Surrogate-model predictions

formula; symmetry; system; functional; remark; result
ZrO2; P42/nmc; Ag migration by the interstitial mechanism, tetragonal, charge +2; estimated HSE06; -; activation energy for migration 1.86 eV
hexagonal GaN; -; carbon substituting for gallium paired with a carbon atom at an interstitial site; ML-estimated HSE06; -; binding energy of the 0 complex 3.41 eV
SiC; -; Bi interstitial [+1], 4H; surrogate r2SCAN; -; migration enthalpy 2.44 eV
HfZrO4; Pc; K on Hf's site next to a vacancy of O, an ordered alloy; ML-estimated HSE06; -; binding energy when E_F lies at the conduction band's bottom 0.02 eV
baddeleyite-type hafnium oxide; -; defect pair of vanadium in an interstitial position and the oxygen self-interstitial; estimated HSE; -; complex binding energy for O_{i}′′ + vanadium_{i}× → (O_{i}-vanadium_{i})′′ (positive if bound) 0.37 eV
α-Al2O3; -; first-neighbour pair formed by a single In atom replacing Al and one Ti atom in place of a host Al atom; ML-HSE06; shallow levels aren't counted; distance of the -1/-3 level below the conduction band 0.14 eV
rutile germania; -; vanadium interstitial adjacent to Ta incorporated on the Ge sublattice; ML-HSE06; -; binding energy of the complex (neutral pair from neutral constituents, positive if bound) 0.68 eV
β-Ga2O3; C2/m; nearest-neighbour pair of a single Al atom replacing Ga and the Te-on-O substitution; ML-predicted HSE06; -; binding energy (attraction positive) for Al_Ga(0) + Te_O(0) → Al_Ga–Te_O(0) -0.03 eV
HfSiO4; I41/amd; +3 state of Nb on interstitial sites, zircon-type; estimated r2SCAN; -; migration barrier 0.64 eV
InGaZnO4; P2/m; Ag on Ga's site next to F on O's site, an ordered alloy; surrogate HSE06; -; binding energy of the neutral pair 3.05 eV
zinc-blende ZnSe; -; Re-on-Zn substitution with a single Be atom replacing Zn as its nearest neighbour; estimated HSE06; shallow levels aren't counted; transition level above valence band (+1/0) 1.7 eV
α-quartz SiO2; -; N on O's site next to interstitial O; ML-predicted HSE06; -; pair binding energy (N_O(+1) + O_i(+1) → N_O–O_i(+2)) 1.85 eV
zinc-blende SiGe; F-43m; Lu on Si's site next to vanadium (V, which isn't a vacancy) on Ge's site, an ordered alloy; surrogate HSE06; -; binding energy (positive if they attract) (Fermi level at mid-gap) 0.77 eV
diamond; -; Bi_C-S_C pair; ML-HSE06; shallow levels aren't counted; ε(+3/+1) above the valence band maximum 0.45 eV
bixbyite In2O3; -; Mo_In-Be_i pair; ML-predicted HSE06; shallow levels aren't counted; +5/+4 thermodynamic level (from VBM) 1.07 eV
ZnTe; F-43m; C occupying one Te site with the Cu interstitial as its nearest neighbour; estimated HSE06; -; pair binding energy at total charge +1 0.58 eV
AlN; -; interstitially diffusing Si carrying total charge +2, wurtzite; estimated r2SCAN; -; migration barrier 1.35 eV
silicon; -; one Co atom in an interstitial position paired with a single N atom replacing Si at nearest-neighbour distance; surrogate HSE06; -; binding energy (positive if they attract) (between neutral defects) 1.74 eV
wurtzite ZnO; P63mc; complex of Li substituting for Zn and P in place of one O atom; estimated HSE06; -; fixed-charge binding energy (q = 0) 0.97 eV